Estimated by a model fitted to DFT

Crystal  System  Functional  Diffusion barrier [eV]
θ-Al2O3  F in interstitial configuration [+1]  ML-estimated HSE06  1.93